| compound | symmetry | system | functional | remark | result |
|---|---|---|---|---|---|
| Sc12Si5N18 | P-1 | (101) surface | ML-r2SCAN | - | surface energy 1.58 J/m2 |
| 1L-MoTe2 covered by a-Si0.6Ti0.4O2 | - | - | ML-r²SCAN with hybrid band edges | a learned potential made the glass; this method failed a lab check | electron barrier 0.67 eV |
| CaY2MoO6 | C2/c | - | ML-r²SCAN+U | - | formation energy -3.23 eV/atom |
| amorphous Zn0.45Sn0.41Ge0.14Ox | - | - | ML-r²SCAN+rVV10 | a learned potential made the glass | density 5.95 g/cm³ |